Surrogate-model predictions (not first-principles results).

ML-r2SCAN+rVV10 gives the As_Sb–Sb_As double antisite in AlAs$_4$Ga$_4$Sb in Imm2, no. 44 (charge: 0) a defect formation energy E$_{form}$ of a closely spaced antisite pair of -0.2 eV. an ML model of the study of adsorption in HSE06 (starting from r2SCAN's structures) gives the (001) surface of Mg3ZnTe4 in P-4m2 an E$_{ads}$(S) from HSE06 of 0.7 eV. ML-r2SCAN+rVV10 predicts that the cesium platinum selenide Cs$_2$PtSe$_{16}$ in P$\bar{4}$b2, no. 117 (temperature: 300) has an average LTC at 300 K excluding isotope scattering, from r2SCAN Boltzmann transport calculations of 0.29 W/m-K. ML-r2SCAN+rVV10 with HSE06 band edges gives Ti(0001) on ZrSiO4(101) (zircon structure) a Φ$_{Bn}$ of 1.8 eV. ML-r²SCAN predicts that ScSi2Ni4Pd3 in Ibam has an ω$_p$ of 3.3 eV. ML-r2SCAN with HSE06 band edges gives a P-on-Al antisite defect in aluminum gallium phosphide AlGaP$_2$ in R3m, no. 160 (remark: further charges may be stable) a (+1/0) defect level above the top of the valence band of 1.4 eV. ML-r2SCAN+rVV10 gives amorphous Te$_{29.5}$P$_{3.3}$O$_{67.2}$ (remark: a learned potential made the glass) a density (d) of 5.4 g cm⁻³. ML-DD-RSH-CAM predicts that CsKPdC2 in C2/m has an estimated band-gap energy of 3.2 eV. ML-r2SCAN+rVV10 gives ScMo2N3 in P-3m1 a compression modulus of 309 GPa. ML-r²SCAN gives CN$_3$Nb$_4$ in C2, no. 5 a compression modulus of 324 GPa. ML-HSE06 gives Al on the Ge site in Cu$_2$GeSe$_4$Zn in I$\bar{4}$2m, no. 121 (remark: further charges may be stable) a (0/−1) defect level above the top of the valence band of 0.1 eV. ML-r2SCAN with HSE06 band edges predicts that a Na monovacancy in Cl$_2$NaO$_2$V in P2$_1$, no. 4 (in the growth limit that most favours this defect) (remark: further charges may be stable) has a defect formation energy at mid-gap of 1.5 eV. ML-r²SCAN gives the rubidium silver tin telluride Rb$_2$Ag$_2$SnTe$_4$ in C2/c, no. 15 a formation energy per atom of -0.6 eV atom⁻¹. ML-r²SCAN gives the BNaO$_8$P$_2$Sr (010) surface in Cc, no. 9 (from the bulk band edges) an ionisation energy of 7.4 eV. ML-r²SCAN predicts that HfIn$_{12}$Pt$_6$Sc$_{12}$Ta in P2$_1$/m, no. 11 has an ω$_p$ of 2.5 eV. ML-r2SCAN+rVV10 gives As$_2$S$_3$ in Cm, no. 8 a shear modulus of 9 GPa. ML-r2SCAN+rVV10 predicts that Br$_6$GePb$_2$ in P$\bar{3}$1m, no. 162 has an average LTC at 300 K excluding isotope scattering, from r2SCAN Boltzmann transport calculations of 0.6 W/m-K. ML-r2SCAN with hybrid band edges gives the GaN–amorphous Ba$_{0.8}$La$_{0.2}$O$_{1.1}$ interface (remark: a learned potential made the glass; this method failed a lab check) a conduction-band offset ΔE$_c$ (Ba$_{0.8}$La$_{0.2}$O$_{1.1}$ minus GaN) of 0.9 eV. ML-RPBE predicts that the Ag$_5$Se$_4$ (301) surface in I4/mmm, no. 139 has a RPBE adsorption energy of OH of 1.1 eV. ML-r²SCAN predicts that Ni$_2$In in contact with 6H-SiC(0001) has an interface energy per unit area of 0.7 J m⁻². ML-r²SCAN gives a neutral Na vacancy in NaInPtGe2 in C2/m (Na-rich conditions) a formation energy E$_f$ of 1.4 eV. ML-r2SCAN+rVV10 with HSE06 band edges predicts that interstitial Se in Ba2TiAl2Se7 in P-1 (in the growth that favours it most) (remark: further charges may be stable) has a defect formation energy at mid-gap of 0.7 eV. ML-RPBE gives a (0001) slab of gallium chromium carbide GaCrC$_2$ in P6$_3$/mmc, no. 194 a RPBE adsorption energy of H$_2$O of -0.3 eV. ML-DD-RSH-CAM gives Co on the Sr site in O$_3$SiSr in P$\bar{1}$, no. 2 (remark: further charges may be stable) a (0/−1) defect level above the top of the valence band of 6.1 eV. ML-r²SCAN predicts that FOSc in R$\bar{3}$m, no. 166 has a total (electronic + ionic) dielectric constant of 15. ML-r²SCAN predicts that the intermetallic Pd$_2$Be$_3$Ir (131) surface in Cmcm, no. 63 has an E$_{vac}$ − E$_F$ of 4.9 eV. ML-G0W0 with spin-orbit coupling predicts that FrCsAlInF8 in Cmcm has an estimated band-gap energy of 9.8 eV. ML-r2SCAN+rVV10 gives La$_2$O$_2$S(0001) covered by Tm(10$\bar{1}$0) (remark: this method failed a lab check) a work of separation of 1.6 J m⁻². ML-r²SCAN gives amorphous SiO2/HfO2 with an oxide layer of 50% Pm and 50% Sm, at 10.9×10¹⁴ cations/cm² (remark: a learned potential made the glass; this method failed a lab check; the HfO2 is largely crystalline) a ΔV$_T$ of -0.53 V. ML-r2SCAN with HSE06 band edges gives N on the Se site in zinc selenide ZnSe in Pnnm, no. 58 (remark: further charges may be stable) a (0/−1) defect level above the top of the valence band of 0.1 eV. ML-r²SCAN gives Zr(C2O4)(OH)2 in C2/c an optical dielectric constant calculated with r2SCAN of 3.1. ML-r2SCAN+rVV10 gives the cesium rubidium calcium chloride CsRb$_2$Ca$_2$Cl$_7$ in I4/mmm, no. 139 a m$_h$ of 6 m0.